{"compound": "ZnMn2O3", "space_group": "P4/nmm", "system": "Mn–Zn antisite pair, charge: 0", "method": "ML-r²SCAN", "swap energy ΔE_swap for two nearby atoms [eV]": 0.61}
{"compound": "Ag12Te6Se", "space_group": "R-3", "system": "Te–Se antisite pair, charge: 0", "method": "ML-r²SCAN", "swap energy ΔE_swap for two nearby atoms [eV]": 0.04}
{"compound": "LuGa3O6", "space_group": "C2/c", "system": "Ga–Lu antisite pair, charge: 0", "method": "ML-r²SCAN", "swap energy ΔE_swap for two nearby atoms [eV]": 1.80}
{"compound": "MoMn3", "space_group": "P63/mmc", "system": "Mn–Mo antisite pair, charge: 0", "method": "ML-r²SCAN", "swap energy ΔE_swap for two nearby atoms [eV]": 0.52}
{"compound": "LaCu2Al2", "space_group": "I4/mmm", "system": "Cu–Al antisite pair, charge: 0", "method": "ML-r²SCAN", "swap energy ΔE_swap for two nearby atoms [eV]": 0.39}
{"compound": "Zn3In2Ag2S7", "space_group": "P3", "system": "Ag–In antisite pair, charge: 0", "method": "ML-r²SCAN", "swap energy ΔE_swap for two nearby atoms [eV]": 0.82}
{"compound": "Sr2V3Co2Sn3", "space_group": "Cc", "system": "Sr–Sn antisite pair, charge: 0", "method": "ML-r²SCAN", "swap energy ΔE_swap for two nearby atoms [eV]": 2.69}
{"compound": "Ti4CN3", "space_group": "I4/mmm", "system": "C–N antisite pair, charge: 0", "method": "ML-r²SCAN", "swap energy ΔE_swap for two nearby atoms [eV]": -0.04}
{"compound": "Ti3Mo2In", "space_group": "P4/mmm", "system": "In–Mo antisite pair, charge: 0", "method": "ML-r²SCAN", "swap energy ΔE_swap for two nearby atoms [eV]": 0.96}
{"compound": "Nd10Te2Ir4Pd3", "space_group": "R-3m", "system": "Ir–Nd antisite pair, charge: 0", "method": "ML-r²SCAN", "swap energy ΔE_swap for two nearby atoms [eV]": 3.93}
{"compound": "CuBe", "space_group": "P63/mmc", "system": "Cu–Be antisite pair, charge: 0", "method": "ML-r²SCAN", "swap energy ΔE_swap for two nearby atoms [eV]": 0.40}
{"compound": "La2ScZn3", "space_group": "Pmm2", "system": "Sc–Zn antisite pair, charge: 0", "method": "ML-r²SCAN", "swap energy ΔE_swap for two nearby atoms [eV]": 0.80}
{"compound": "Cd22GaTe18PS4", "space_group": "Cc", "system": "Cd–Ga antisite pair, charge: 0", "method": "ML-r2SCAN+rVV10", "swap energy ΔE_swap for two nearby atoms [eV]": 0.39}
{"compound": "α-BaZn2P2", "system": "P–Zn antisite pair, charge: 0", "method": "ML-r²SCAN", "swap energy ΔE_swap for two nearby atoms [eV]": 3.10}
{"compound": "As2Te2Se", "space_group": "R-3m", "system": "As–Te antisite pair, charge: 0", "method": "ML-r2SCAN+rVV10", "swap energy ΔE_swap for two nearby atoms [eV]": 0.68}
{"compound": "In6La3Sn", "space_group": "P21/m", "system": "La–Sn antisite pair, charge: 0", "method": "ML-r²SCAN", "swap energy ΔE_swap for two nearby atoms [eV]": 1.26}
{"compound": "ZnSe", "space_group": "F-43m", "system": "Se–Zn antisite pair, charge: 0", "method": "ML-r²SCAN", "swap energy ΔE_swap for two nearby atoms [eV]": 6.31}
{"compound": "AlNi2", "space_group": "I4/mmm", "system": "Ni and Al on each other's sites, charge: 0", "method": "ML-r²SCAN", "swap energy ΔE_swap for two nearby atoms [eV]": 1.37}
{"compound": "Bi2CdO4", "space_group": "Pbam", "system": "Cd–Bi antisite pair, charge: 0", "method": "ML-r²SCAN", "swap energy ΔE_swap for two nearby atoms [eV]": 1.26}
{"compound": "LaSrZn4", "space_group": "Immm", "system": "La–Sr antisite pair, charge: 0", "method": "ML-r²SCAN", "swap energy ΔE_swap for two nearby atoms [eV]": 0.00}
{"compound": "Ta2RhC", "space_group": "P63/mmc", "system": "Rh–Ta antisite pair, charge: 0", "method": "ML-r²SCAN", "swap energy ΔE_swap for two nearby atoms [eV]": 2.63}
{"compound": "AcOF", "space_group": "P4/nmm", "system": "F–O antisite pair, charge: 0", "method": "ML-r²SCAN", "swap energy ΔE_swap for two nearby atoms [eV]": 0.64}
{"compound": "ordered Ba0.5Sr0.5As2", "space_group": "Pm", "system": "As–Ba antisite pair, charge: 0", "method": "ML-r2SCAN+rVV10", "swap energy ΔE_swap for two nearby atoms [eV]": 3.06}
{"compound": "RhTi3S6", "space_group": "P-1", "system": "Rh–Ti antisite pair, charge: 0", "method": "ML-r²SCAN", "swap energy ΔE_swap for two nearby atoms [eV]": 0.65}